Estimates for ideal, clean interfaces

orthorhombic Pd₂B(101) deposited on α-BiNbO₄(010) was studied in ML-predicted r2SCAN+rVV10 (remark: this method failed a lab check: work of separation), where its work of separation equals 0.92 J/m². Within ML-predicted r2SCAN+rVV10, tetragonal NbP(001) deposited on HfO₂(010) [Pbca] (remark: this method failed a lab check: work of separation) is found to have a work of separation of 3.07 J/m². trigonal Nd₂O₂Se(0001) deposited on cubic PbTe(111) was studied in ML-predicted r2SCAN+rVV10, where its work of separation equals 0.34 J/m². Within ML-predicted r2SCAN+rVV10, orthorhombic Pt₂Ge₃(100) deposited on hexagonal Cd(0001) is found to have a work of separation of 1.91 J/m². Within ML-predicted r2SCAN+rVV10, cubic KNiF₃(100) deposited on spinel MgIn₂S₄(100) is found to have a work of separation of 0.53 J/m². β-K₂SO₄(100) deposited on hexagonal BN(0001) was studied in ML-predicted r2SCAN+rVV10, where its work of separation equals 0.22 J/m². Within ML-predicted r2SCAN+rVV10, Pnma Cr3C2(001) on Aem2 Ta3S2(010) is found to have a work of separation of 1.75 J/m². Within ML-predicted r2SCAN+rVV10, hexagonal NbB₂(0001) deposited on cubic MgSe₂(100) (remark: this method failed a lab check: work of separation) is found to have a work of separation of 3.13 J/m². trigonal CaSb₂O₆(112̄0) deposited on monoclinic MgWO₄(010) was studied in ML-predicted r2SCAN+rVV10, where its work of separation equals 1.3 J/m². I4/mcm Co2B(211) on Fm-3m KF(100) was studied in ML-predicted r2SCAN+rVV10 (remark: this method failed a lab check: work of separation), where its work of separation equals 0.54 J/m². orthorhombic HfSi(001) deposited on antifluorite Na₂O(111) was studied in ML-predicted r2SCAN+rVV10 (remark: this method failed a lab check: work of separation), where its work of separation equals 1.81 J/m². Within ML-predicted r2SCAN+rVV10, trigonal SrMg₂As₂(0001) deposited on trigonal HfSe₂(0001) is found to have a work of separation of 0.46 J/m².